Estimates, from a fitted model

Columns: ML-estimated band-gap energy [eV]; ML-estimated Debye temperature [kelvin]
Pd0.92Pt0.08Br4 (space group Pbca), 1.1 127
Cd0.96Zn0.04Ga2S4, 3.5 285
Na2Ca3Yb6Te13, 1.3 168
Pt0.05Os0.95S2, 1.9 412
Lu0.52Pr0.48VO4, 3.4 390
Y0.9Tb0.1IO, 4.3 220
KMnHgSn0.1Si0.9S4, 2.5 217
K2LaSc2NCl8, 4.0 227